Output of a DFT surrogate

ML-HSE06+SOC run on interface of InAlAs (In content 6.25%) with InGaP (In content 25%), (001) orientation, at the in-plane lattice constant of GaSb (remark: this method failed a lab check) finished: valence band lineup (In0.0625Al0.9375As measured from In0.25Ga0.75P) = -0.23 eV